Machine-learning estimates for real and hypothetical materials.

formula & space group & system & method & result \\
\hline
elemental phosphorus & Cmce, #64 & dilute limit of Ge doping & ML-r2SCAN+rVV10 & solution energy relative to the elemental solute 0.67 eV \\
Fe$_{17}$CoB$_{16}$Mo$_8$Au$_2$ & R3m, #160 & - & ML-r2SCAN & predicted band gap 0.00 eV \\